Estimated by a model fitted to DFT

surrogate HSE06 run on rutile tin dioxide [P42/mnm, no. 136], N-Ti pair (N_O–Ti_Sn) finished: binding energy (positive if they attract) (N_O(-1) + Ti_Sn(0) → N_O–Ti_Sn(-1)) = -0.02 eV
ML-estimated HSE06 run on hexagonal boron nitride, Fe-vacancy pair (Fe_B–V_N) finished: binding energy (positive if they attract) (Fermi level at the valence band's top) = 2.02 eV
ML-estimated HSE06 run on 4H-silicon carbide [P63mc, no. 186], Ni-S pair (Ni_Si–S_C) finished: binding energy (positive if they attract) (Ni_Si(-2) + S_C(+2) → Ni_Si–S_C(0)) = 2.82 eV
ML-predicted HSE06 run on β-Ga2O3 [C2/m], Si on Ga's site next to interstitial Mn finished: binding energy (positive if they attract) (between neutral defects) = -0.02 eV
surrogate HSE06 run on cubic scandium oxide, Ca-Ga pair (Ca_Sc–Ga_Sc) finished: binding energy (positive if they attract) (Ca_Sc(+1) + Ga_Sc(0) → Ca_Sc–Ga_Sc(+1)) = 0.66 eV
estimated HSE06 run on α-quartz SiO2 [P3221], Sr on Si's site next to interstitial Cu finished: binding energy (positive if they attract) (Sr_Si(-2) + Cu_i(-1) → Sr_Si–Cu_i(-3)) = -0.21 eV
ML-HSE06 run on zinc telluride, C-P pair (C_Zn–P_Te) finished: binding energy (positive if they attract) (Fermi level at the conduction band's bottom) = -0.42 eV
ML-HSE06 run on diamond (carbon), Be-Be pair (Be_C–Be_C) finished: binding energy (positive if they attract) (Be_C(0) + Be_C(0) → Be_C–Be_C(0)) = 4.23 eV
ML-estimated HSE06 run on monoclinic ZrO2 [P21/c], Ga on Zr's site next to interstitial Na finished: binding energy (positive if they attract) (Fermi level at the conduction band's bottom) = 0.77 eV
ML-HSE06 run on IGZO [P2/m, no. 10], Be-Ti pair (Be_Ga–Ti_In), ordered alloy structure finished: binding energy (positive if they attract) (between neutral defects) = 2.55 eV
estimated HSE06 run on bixbyite indium oxide [Ia-3, no. 206], vacancy-Fe pair (V_O–Fe_i) finished: binding energy (positive if they attract) (between neutral defects) = 0.68 eV
surrogate HSE06 run on molybdenite (molybdenum disulfide) [P63/mmc, no. 194], Cu-Ni pair (Cu_Mo–Ni_Mo) finished: binding energy (positive if they attract) (Fermi level at mid-gap) = 0.41 eV
ML-HSE06 run on β-silicon nitride, Ag-Ti pair (Ag_Si–Ti_Si) finished: binding energy (positive if they attract) (Ag_Si(-3) + Ti_Si(-1) → Ag_Si–Ti_Si(-4)) = -1.26 eV
surrogate HSE06 run on zircon (ZrSiO4), In-Sr pair (In_Si–Sr_Si) finished: binding energy (positive if they attract) (Fermi level at mid-gap) = -0.64 eV
ML-estimated HSE06 run on monoclinic hafnium oxide [P21/c, no. 14], Na-Ta pair (Na_Hf–Ta_Hf) finished: binding energy (positive if they attract) (Na_Hf(-3) + Ta_Hf(0) → Na_Hf–Ta_Hf(-3)) = 0.21 eV
estimated HSE06 run on gallium nitride, Sn-Ni pair (Sn_Ga–Ni_i) finished: binding energy (positive if they attract) (Fermi level at the valence band's top) = -1.28 eV